Surrogate-model predictions

Ge, (Zn_{Ge}–Nᵢ) defect complex | ML-predicted HSE | E_b (positive if bound) for neutral pair from neutral constituents: 1.35 eV
baddeleyite-type HfO₂, (Nb_{Hf}–Ni_{Hf}) defect complex | ML-predicted HSE | E_b (positive if bound) for (Nb_{Hf}-Ni_{Hf})⁺ from Nb_{Hf}⁺ + Ni_{Hf}⁰: 0.15 eV
beta-Si₃N₄ (P6₃/m, hexagonal), (Ge_{Si}–Sr_{Si}) defect complex | ML-predicted HSE | E_b (positive if bound) for (Ge_{Si}-Sr_{Si})⁻ from Ge_{Si}⁰ + Sr_{Si}⁻: 0.12 eV
3C-SiC, (Cu_{Si}–S_{C}) defect complex | ML-predicted HSE | E_b (positive if bound) for (Cu_{Si}-S_{C})⁻ from Cu_{Si}³⁻ + S_{C}²⁺: 3.53 eV
HfZrO4 (Pc), Sc on Zr's site next to Y on Zr's site, an ordered alloy | ML-predicted HSE | E_b (positive if bound) for (Sc_{Zr}-Y_{Zr})⁰ from Sc_{Zr}⁰ + Y_{Zr}⁰: 0.9 eV
wurtzite GaN (P63mc), Ca on Ga's site next to Hf on Ga's site | surrogate HSE | E_b (positive if bound) for (Ca_{Ga}-Hf_{Ga})⁺ from Ca_{Ga}⁰ + Hf_{Ga}⁺: 0.24 eV
O1 Zn1, (P_{Zn}–Hᵢ) defect complex | surrogate HSE | E_b (positive if bound) for Fermi level at the conduction band minimum: 0.23 eV
Al1 N1, (As_{N}–Hᵢ) defect complex | estimated HSE | E_b (positive if bound) for Fermi level at the valence band maximum: -0.92 eV
monoclinic ZrO₂ (P2₁/c, monoclinic), (Hf_{Zr}–Li_{Zr}) defect complex | estimated HSE | E_b (positive if bound) for (Hf_{Zr}-Li_{Zr})³⁻ from Hf_{Zr}⁰ + Li_{Zr}³⁻: 0.05 eV
θ-Al₂O₃ (C2/m, monoclinic), (Nb_{Al}–Te_{O}) defect complex | surrogate HSE | E_b (positive if bound) for (Nb_{Al}-Te_{O})²⁺ from Nb_{Al}²⁺ + Te_{O}⁰: 0.67 eV
diamond (C), defect pair of a substitutional vanadium atom and the F interstitial | estimated HSE | E_b (positive if bound) for (vanadium_{C}-Fᵢ)⁰ from vanadium_{C}⁺ + Fᵢ⁻: 2.28 eV
zinc-blende GaP (F-43m), Se on P's site next to interstitial Cu | estimated HSE | E_b (positive if bound) for Fermi level at the valence band maximum: -0.36 eV
In1 P1, (N_{P}–Vac_{In}) defect complex | surrogate HSE | E_b (positive if bound) for (N_{P}-Vac_{In})⁰ from N_{P}⁰ + Vac_{In}⁰: 0.16 eV
monoclinic Ga₂O₃, (Sr_{Ga}–Zn_{Ga}) defect complex | surrogate HSE | E_b (positive if bound) for Fermi level in the middle of the gap: -0.36 eV
α-quartz SiO2 (P3221), P on Si's site next to interstitial Cr | ML-estimated HSE | E_b (positive if bound) for Fermi level at the valence band maximum: -2.09 eV
bixbyite In₂O₃, (Mo_{In}–Hᵢ) defect complex | surrogate HSE | E_b (positive if bound) for (Mo_{In}-Hᵢ)³⁺ from Mo_{In}²⁺ + Hᵢ⁺: -0.63 eV
sinoite (Si₂N₂O), (N_{O}–Y_{Si}) defect complex | ML-predicted HSE | E_b (positive if bound) for Fermi level in the middle of the gap: -1.11 eV
Ga1 In1 O4 Zn1 (P2/m, monoclinic), (As_{O}–Fe_{Zn}) defect complex, ordered alloy | estimated HSE | E_b (positive if bound) for (As_{O}-Fe_{Zn})⁵⁺ from As_{O}⁴⁺ + Fe_{Zn}⁺: -0.47 eV
diamond cubic Si (Fd-3m), Se on Si's site next to interstitial Cu | ML-estimated HSE | E_b (positive if bound) for Fermi level in the middle of the gap: 0.31 eV
Ga1 Sb1, (As_{Sb}–Vac_{Ga}) defect complex | estimated HSE | E_b (positive if bound) for Fermi level in the middle of the gap: 0.2 eV